{"formula": "Na4CaSb2", "sg": "R-3m, no. 166", "xc": "ML-r2SCAN+rVV10", "average electron effective mass [mₑ]": 0.253}
{"formula": "Sr4CaNb3NF22", "sg": "P21/m", "xc": "ML-r2SCAN", "average electron effective mass [mₑ]": 31}
{"formula": "Ra14Mg4Al12O35", "sg": "F23, no. 196", "xc": "ML-r2SCAN", "average electron effective mass [mₑ]": 0.50}
{"formula": "RbBa2Hf2TaO9", "sg": "Imma, no. 74", "xc": "ML-r2SCAN", "average electron effective mass [mₑ]": 0.62}
{"formula": "Li2Y2Os2NF13", "sg": "C2", "xc": "ML-r2SCAN", "average electron effective mass [mₑ]": 18.7}
{"formula": "Na2Be2AsSb", "sg": "P4mm, no. 99", "xc": "ML-r2SCAN", "average electron effective mass [mₑ]": 0.45}
{"formula": "CdIn2F8", "sg": "P212121, no. 19", "xc": "ML-r2SCAN", "average electron effective mass [mₑ]": 0.44}
{"formula": "SrGe3Se4", "sg": "Pm, no. 6", "xc": "ML-r2SCAN", "average electron effective mass [mₑ]": 0.31}
{"formula": "MgSnAs2", "sg": "I-42d, no. 122", "xc": "ML-r2SCAN+rVV10", "average electron effective mass [mₑ]": 0.094}
{"formula": "ZnBeTi2N4", "sg": "Pmc21, no. 26", "xc": "ML-HSE06 with spin-orbit coupling where it matters", "average electron effective mass [mₑ]": 1.15}
{"formula": "Ca3Mg5F16", "sg": "Pm, no. 6", "xc": "ML-r2SCAN+rVV10", "average electron effective mass [mₑ]": 0.58}
{"formula": "BaLi6La2O7", "sg": "Imma, no. 74", "xc": "ML-r2SCAN", "average electron effective mass [mₑ]": 1.15}
{"formula": "ZnZrO3 (zinc zirconate)", "sg": "Pnma, no. 62", "xc": "ML-r2SCAN, without spin-orbit coupling, over all directions", "average electron effective mass [mₑ]": 0.55}
{"formula": "Ba3Sb3P2W4O24", "sg": "C2/m, no. 12", "xc": "ML-r2SCAN+U", "average electron effective mass [mₑ]": 4.6}
{"formula": "C18H13N5", "sg": "P-1, no. 2", "xc": "ML-r2SCAN+rVV10", "average electron effective mass [mₑ]": 6.5}
{"formula": "Ba2OClF", "sg": "P3m1, no. 156", "xc": "ML-r2SCAN+rVV10", "average electron effective mass [mₑ]": 0.59}
{"formula": "CaFeScO4", "sg": "P21/m, no. 11", "xc": "ML-r2SCAN+U", "average electron effective mass [mₑ]": 10.6}
{"formula": "Gd4Hf3O12", "sg": "P-1, no. 2", "xc": "ML-r2SCAN", "average electron effective mass [mₑ]": 3.2}
{"formula": "C10H10Cl6N2O2U", "sg": "P-1, no. 2", "xc": "ML-r2SCAN+rVV10", "average electron effective mass [mₑ]": 35}
{"formula": "SiTe8Se7O32", "sg": "P1, no. 1", "xc": "ML-r2SCAN", "average electron effective mass [mₑ]": 2.8}
{"formula": "Al3BTe3Se", "sg": "Pnma, no. 62", "xc": "ML-r2SCAN+rVV10", "average electron effective mass [mₑ]": 0.49}
{"formula": "AlP3N3HI4Cl6", "sg": "P-1, no. 2", "xc": "ML-r2SCAN+rVV10", "average electron effective mass [mₑ]": 5.6}
{"formula": "SrNa2ZrF8", "sg": "P1, no. 1", "xc": "ML-r2SCAN", "average electron effective mass [mₑ]": 18.2}
{"formula": "Cd4Te3S", "sg": "Pmn21, no. 31", "xc": "ML-r2SCAN+rVV10", "average electron effective mass [mₑ]": 0.119}
{"formula": "NH4ScF4", "sg": "Pnma, no. 62", "xc": "ML-r2SCAN+rVV10", "average electron effective mass [mₑ]": 7.7}
{"formula": "Ca2SnGe2PbO10", "sg": "R3m, no. 160", "xc": "ML-r2SCAN", "average electron effective mass [mₑ]": 0.36}
{"formula": "BaVP2O8", "sg": "P21/c, no. 14", "xc": "ML-r2SCAN+U", "average electron effective mass [mₑ]": 26.6}
{"formula": "GaFeRhS4", "sg": "P2/m, no. 10", "xc": "ML-r2SCAN", "average electron effective mass [mₑ]": 1.90}
{"formula": "K2GeAs9Se3S7", "sg": "P-1, no. 2", "xc": "ML-r2SCAN+rVV10", "average electron effective mass [mₑ]": 2.07}
{"formula": "BiPoCl", "sg": "P3m1, no. 156", "xc": "ML-r2SCAN+rVV10", "average electron effective mass [mₑ]": 0.156}
{"formula": "KPaF6 (potassium hexafluoroprotactinate(V))", "sg": "C2, no. 5", "xc": "ML-r2SCAN", "average electron effective mass [mₑ]": 48}
{"formula": "Ca2EuNbO6", "sg": "Fm-3m, no. 225", "xc": "ML-r2SCAN", "average electron effective mass [mₑ]": 9.7}